amorphous Dy2Zr2O7 on Si3Ge by ML-r²SCAN with hybrid band edges (remark: a learned potential made the glass; this method failed a lab check; 4f levels left out) -> electron barrier 1.7 eV
a-La₀.₉Ta₀.₁O₀.₉₇N₀.₄₂/gallium nitride by ML-r²SCAN with hybrid band edges (remark: a learned potential made the glass; this method failed a lab check) -> electron barrier 0.9 eV
a-LaTbO₃/4H-SiC by ML-r²SCAN with hybrid band edges (remark: a learned potential made the glass; this method failed a lab check; 4f levels left out) -> electron barrier -0.1 eV
a-Hf₀.₆Al₀.₄O₁.₈/monolayer molybdenum disulfide by ML-r²SCAN with hybrid band edges (remark: a learned potential made the glass; this method failed a lab check) -> electron barrier 2.4 eV
amorphous La2Sr2O5 on GaN by ML-r²SCAN with hybrid band edges (remark: a learned potential made the glass; this method failed a lab check) -> electron barrier 1.4 eV
amorphous Hf0.8Al0.2O1.9 on Si by ML-r²SCAN with hybrid band edges, after melting in r²SCAN (remark: this method failed a lab check) -> electron barrier 1.6 eV
a-ZnO/4H-SiC by ML-r²SCAN with hybrid band edges (remark: a learned potential made the glass; this method failed a lab check) -> electron barrier -1.8 eV
amorphous Si0.8Nd0.2O1.63N0.18 on monolayer MoS2 by ML-r²SCAN with hybrid band edges (remark: a learned potential made the glass; this method failed a lab check; 4f levels left out) -> electron barrier 2.8 eV
amorphous AlHoO3 on Si by ML-r²SCAN with hybrid band edges (remark: a learned potential made the glass; this method failed a lab check; 4f levels left out) -> electron barrier 1.7 eV
a-Si₀.₈Ga₀.₂O₁.₆₃N₀.₁₈/gallium nitride by ML-r²SCAN with hybrid band edges (remark: a learned potential made the glass; this method failed a lab check) -> electron barrier 3.0 eV
amorphous Hf2Al2O7 on 4H-SiC by ML-r²SCAN with hybrid band edges (remark: a learned potential made the glass; this method failed a lab check) -> electron barrier 1.1 eV
a-Hf₀.₆Zr₀.₄O₂/monolayer tungsten disulfide by ML-r²SCAN with hybrid band edges (remark: a learned potential made the glass; this method failed a lab check) -> electron barrier 1.7 eV
a-Ga₀.₈B₀.₂O₁.₅/4H-SiC by ML-r²SCAN with hybrid band edges (remark: a learned potential made the glass; this method failed a lab check) -> electron barrier -0.5 eV
a-Sn₂Tm₂O₅/4H-SiC by ML-r²SCAN with hybrid band edges (remark: a learned potential made the glass; this method failed a lab check; 4f levels left out) -> electron barrier -1.2 eV
a-Hf₀.₆Sm₀.₄O₁.₈/4H-SiC by ML-r²SCAN with hybrid band edges (remark: a learned potential made the glass; this method failed a lab check; 4f levels left out) -> electron barrier 0.5 eV
a-Be₀.₈Ca₀.₂O/monolayer molybdenum ditelluride by ML-r²SCAN with hybrid band edges (remark: a learned potential made the glass; this method failed a lab check) -> electron barrier 3.3 eV
a-Ge₀.₆Mg₀.₄O₁.₆/silicon by ML-r²SCAN with hybrid band edges (remark: a learned potential made the glass; this method failed a lab check) -> electron barrier 0.6 eV
amorphous Si0.8Zr0.2S2 on monolayer WSe2 by ML-r²SCAN with hybrid band edges (remark: a learned potential made the glass; this method failed a lab check) -> electron barrier 0.9 eV
a-GaO₁.₀₉N₀.₂₇/AlGaAs₂ by ML-r²SCAN with hybrid band edges (remark: a learned potential made the glass; this method failed a lab check) -> electron barrier -0.9 eV
a-Ti₀.₆Zr₀.₄O₂/monolayer molybdenum diselenide by ML-r²SCAN with hybrid band edges (remark: a learned potential made the glass; this method failed a lab check) -> electron barrier 0.4 eV
a-Hf₀.₈Al₀.₂O₁.₉/monolayer tungsten disulfide by ML-r²SCAN with hybrid band edges (remark: a learned potential made the glass; this method failed a lab check) -> electron barrier 1.9 eV
a-Tb₀.₇Sn₀.₃O₁.₂N₀.₃/gallium nitride by ML-r²SCAN with hybrid band edges (remark: a learned potential made the glass; this method failed a lab check; 4f levels left out) -> electron barrier 0.2 eV
a-Si₀.₇Ti₀.₃O₂/Si₃Ge by ML-r²SCAN with hybrid band edges (remark: a learned potential made the glass; this method failed a lab check) -> electron barrier 1.6 eV
amorphous Hf2Al2O7 on InP by ML-r²SCAN with hybrid band edges (remark: a learned potential made the glass; this method failed a lab check) -> electron barrier 2.9 eV